| compound | symmetry | case | functional | remark | result |
|---|---|---|---|---|---|
| SrMgCr(VO4)2 | P-1 | at 300 K | ML-r2SCAN+U | - | percent of heat-carrying phonon scattering due to four-phonon processes 10 |
| Lu2Mg2Ta7BiO24 | R3 | - | ML-r²SCAN | - | predicted hydrostatic deformation potential of the lowest direct gap (dE/d ln V) -0.3 eV |
| orthorhombic B₂CsNbO₆ | Pmn2₁, #31 | W_Nb defect, growth conditions giving the lowest defect formation energy | ML-r2SCAN with HSE06 band edges | further charges may be stable | defect formation energy at the valence band maximum (q = +1) -3.6 eV |
| TeSe3H | P1 | - | ML-HSE06 | - | αel 24 Å³ per formula unit |
| Rb2Mg2Nb4O13 | C2/m | - | ML-r²SCAN | - | cell volume per atom 14 Å^3/atom |
| hexagonal In₆IrSb₂ | P6̄2m, #189 | - | ML-r2SCAN+rVV10 | - | luminous transmittance of a 10 nm thick film 15 % |
| tetragonal In₆KSe₁₂Tl₅ | P4/nbm, #125 | - | ML-r2SCAN+rVV10 | - | elastic constant C66 17 GPa |
| monoclinic Cs₂NaPaTe₄ | P2/m, #10 | - | ML-r2SCAN+rVV10 | - | energy separation ΔE to the next valence band 0.18 eV |
| hexagonal As₃Cr₂Y | P6₃/mmc, #194 | - | ML-r2SCAN+rVV10 | - | crystal density 6.1 g/cc |
| orthorhombic N₂ScTa₂ | Imm2, #44 | - | ML-r²SCAN | - | ħω_p (intraband, unscreened) 4.3 eV |
| hexagonal BCu₂Pt₆ | P6̄2m, #189 | - | ML-r²SCAN | - | smallest intraband plasma frequency 4.4 eV |
| tetragonal Ag₃BiO₅Sc₂ | P4̄2m, #111 | - | ML-r²SCAN | probably metallic, and in good metals electrons carry most of the heat | minimum lattice thermal conductivity κ_min 0.80 W/m-K |